Task: estimate the ML-r2SCAN meta-GGA result for Al2H3As3O9 (P6_3/m, #176).
Answer: low-frequency dielectric constant 5.42

Q: What does ML-r2SCAN and r2SCAN+rVV10 give for InCdYS4 (Imma, #74)?
A: The low-frequency dielectric constant is 13.2.

Q: What does ML-HSE06 hybrid DFT give for MgBaSe2O8 (P-1, #2)?
A: The low-frequency dielectric constant is 8.9.

Task: estimate the ML-HSE06 hybrid DFT result for CaGa2O4 (calcium gallate) (Ama2, #40).
Answer: low-frequency dielectric constant 10.5

Q: What does ML-r2SCAN meta-GGA give for ordered CdGeSb0.5As1.5 (C2, #5)?
A: The low-frequency dielectric constant is 18.7.

Task: estimate the ML-r2SCAN and r2SCAN+rVV10 result for SbSO3F5 (Cmcm).
Answer: low-frequency dielectric constant 4.06

Task: estimate the ML-r2SCAN meta-GGA result for OsC3O3Cl2 (P31).
Answer: low-frequency dielectric constant 4.38

Task: estimate the ML-r2SCANh result for ordered SrZr0.75Ti0.25O3 (R-3, #148).
Answer: low-frequency dielectric constant 56.4

Q: What does ML-HSE06 hybrid DFT give for LaTaO4 (P21/c)?
A: The low-frequency dielectric constant is 48.3.

Q: What does ML-r2SCAN+U and HSE06 give for RuFeBe4O8 (Cmmm, #65)?
A: The low-frequency dielectric constant is 16.0.

Q: What does ML-r2SCAN+U, with HSE06's ε∞ give for NbFeBiLiO6 (R3, #146)?
A: The low-frequency dielectric constant is 40.2.

Q: What does ML-r2SCAN and r2SCAN+rVV10 give for SnAgAsS3 (I4/m, #87)?
A: The low-frequency dielectric constant is 18.7.

Task: estimate the ML-r2SCAN+U and PBEsol+U result for V2GdO4 (Fddd, #70).
Answer: low-frequency dielectric constant 17.5

Q: What does ML-r2SCAN meta-GGA give for SrB2O4 (strontium metaborate) (P2_1/c, #14)?
A: The low-frequency dielectric constant is 8.6.

Task: estimate the ML-r2SCAN and HSE06 result for HgSm2O4 (I4/mmm, #139).
Answer: low-frequency dielectric constant 17.6

Q: What does ML-r2SCAN+U and HSE06 give for WP5O15 (P21/m)?
A: The low-frequency dielectric constant is 6.06.

Task: estimate the ML-r2SCAN+D4 result for SnAlTe3 (R-3, #148).
Answer: low-frequency dielectric constant 16.2

Q: What does ML-r2SCAN meta-GGA give for Bi6PoO12 (R-3, #148)?
A: The low-frequency dielectric constant is 33.3.

Q: What does ML-r2SCAN and r2SCAN+rVV10 give for Pb4(AgO3)Cl6·H2O (P2_1/m, #11)?
A: The low-frequency dielectric constant is 24.1.

Q: What does ML-r2SCAN meta-GGA give for Au2ZnO4 (Fddd, #70)?
A: The low-frequency dielectric constant is 10.1.

Task: estimate the ML-r2SCAN meta-GGA result for Ca3ZnLa4O10 (Pca21).
Answer: low-frequency dielectric constant 25.3

Q: What does ML-PBEsol+U give for Ti3CuO8 (C2/m, #12)?
A: The low-frequency dielectric constant is 51.3.

Task: estimate the ML-r2SCAN, with HSE06's ε∞ result for Ni3Ta2O11Se (C2, #5).
Answer: low-frequency dielectric constant 13.5

Task: estimate the ML-r2SCAN meta-GGA result for VLiCs2O4 (Cmc2_1, #36).
Answer: low-frequency dielectric constant 7.8

Q: What does ML-r2SCAN+U, with HSE06's ε∞ give for LiCr2O5 (Pmn21)?
A: The low-frequency dielectric constant is 8.7.

Q: What does ML-r2SCAN+U and HSE06 give for CoSb2O6 (cobalt antimonate) (P-31m, #162)?
A: The low-frequency dielectric constant is 10.2.

Q: What does ML-HSE06 hybrid DFT give for YB3O6 (yttrium metaborate) (P6_3/mmc, #194)?
A: The low-frequency dielectric constant is 5.90.

Q: What does ML-r2SCAN and r2SCAN+rVV10 give for Cd3Be2Sr5Ba5P10 (Cmc2_1, #36)?
A: The low-frequency dielectric constant is 16.9.

Task: estimate the ML-r2SCAN and r2SCAN+rVV10 result for ordered Cs0.6Na0.4Br (Immm, #71).
Answer: low-frequency dielectric constant 6.06

Q: What does ML-r2SCAN0 give for Ga14Zn7ZrRb2O31 (Cmm2, #35)?
A: The low-frequency dielectric constant is 8.8.

Task: estimate the ML-r2SCAN+rVV10 result for TlSbTe2 (thallium antimony telluride) (P6_3/mmc, #194).
Answer: low-frequency dielectric constant 123

Task: estimate the ML-r2SCAN and HSE06 result for Ba2SrTm2Cu2PtO10 (C2/m).
Answer: low-frequency dielectric constant 14.8